Properties predicted by machine learning for real and hypothetical materials (not calculations):

tetragonal Zn3P2(100)/orthorhombic OsAs2(010) interface
functional: ML-r2SCAN+rVV10
remark: this method failed a lab check
work of separation W_sep: 1.4 J m⁻²

trigonal Ge2Sb2Te5(0001)/pyrochlore Bi2Ru2O7(100) interface
functional: ML-r2SCAN+rVV10
remark: this method failed a lab check
work of separation W_sep: 0.6 J m⁻²

P-6m2 LiPd(10-10) on Fm-3m Au(100)
functional: ML-r2SCAN+rVV10
remark: this method failed a lab check
work of separation W_sep: 2.9 J m⁻²

orthorhombic GeSe(001)/cubic BAs(110) interface
functional: ML-r2SCAN+rVV10
remark: this method failed a lab check
work of separation W_sep: 0.8 J m⁻²